Estimated by a model fitted to DFT

Within surrogate r2SCAN+rVV10, tetragonal TiAl₃(112) on top of cubic LaZn(110) is found to have a work of separation (WoS) of 2.28 J m⁻².
Within surrogate r2SCAN+rVV10, tetragonal CoSn₂(110) on top of tetragonal Pt₂Si(101) is found to have a work of separation (WoS) of 2.05 J m⁻².
Within surrogate r2SCAN+rVV10, cubic Ag₂O(110) on top of cubic AgCl(110) is found to have a work of separation (WoS) of 1.07 J m⁻².
Immm Ti3B4(001) on I4/mcm AgAuF4(110) was studied in surrogate r2SCAN+rVV10 (remark: this method failed a lab check: work of separation), where its work of separation (WoS) equals 5.33 J m⁻².
hexagonal Pd₂Ge(10-10) on top of orthorhombic ZrGe₂(001) was studied in surrogate r2SCAN+rVV10, where its work of separation (WoS) equals 2.62 J m⁻².
Within surrogate r2SCAN+rVV10, rhombohedral B₁₃C₂(01-12) on top of hexagonal MoN(11-20) is found to have a work of separation (WoS) of 4.89 J m⁻².
Within surrogate r2SCAN+rVV10, cubic ScPd₃(111) on top of cubic VN(100) is found to have a work of separation (WoS) of 2.23 J m⁻².
Within surrogate r2SCAN+rVV10, Fm-3m Cu(111) on Cmcm DyCl3(010) (remark: this method failed a lab check: work of separation) is found to have a work of separation (WoS) of 0.58 J m⁻².
Within surrogate r2SCAN+rVV10, tetragonal InGaP₂(100) [zincblende (110)] on top of trigonal Si₃N₄(10-10) is found to have a work of separation (WoS) of 1.75 J m⁻².
trigonal GeO₂(10-10) on top of trigonal MgAl₂C₂(0001) was studied in surrogate r2SCAN+rVV10, where its work of separation (WoS) equals 2.5 J m⁻².
Within surrogate r2SCAN+rVV10, Cu(001) bonded to wolframite-structured ZnWO₄(010) (remark: this method failed a lab check: a work of adhesion's change between two substrates) is found to have an interfacial cleavage energy of 0.92 J m⁻².
Within surrogate r2SCAN+rVV10, orthorhombic DyCl₃(021) on top of monoclinic HfSe₃(10-1) is found to have a work of separation (WoS) of 0.34 J m⁻².
tetragonal NbAs(001) on top of hexagonal Co(10-11) was studied in surrogate r2SCAN+rVV10, where its work of separation (WoS) equals 4.66 J m⁻².
tetragonal Mo₂N(001) on top of tetragonal Bi₂O₂Se(112) was studied in surrogate r2SCAN+rVV10 (remark: this method failed a lab check: work of separation), where its work of separation (WoS) equals 1.8 J m⁻².
Within surrogate r2SCAN+rVV10, orthorhombic ZrSi(001) on top of hexagonal MgB₂(10-10) is found to have a work of separation (WoS) of 3.75 J m⁻².
Within surrogate r2SCAN+rVV10, I41md NbAs(001) on P63/mmc Ta4AlC3(0001) is found to have a work of separation (WoS) of 4.53 J m⁻².